Estimates for ideal, clean interfaces

* Pm-3m SrMg(111) on P63/mmc Al5C3N(0001): ML-r2SCAN+rVV10 (remark: this method failed a lab check: work of separation) W_sep 1.1 J m⁻²
* hexagonal ZrNi3(0001) with a hexagonal Ti(0001) overlayer: ML-r2SCAN+rVV10 W_sep 4.6 J m⁻²
* P63mc Ru7B3(0001) on P63/m Si3N4(0001): ML-r2SCAN+rVV10 (remark: this method failed a lab check: work of separation) W_sep 3.9 J m⁻²
* cubic VH2(111) with a hexagonal Re(0001) overlayer: ML-r2SCAN+rVV10 W_sep 4.2 J m⁻²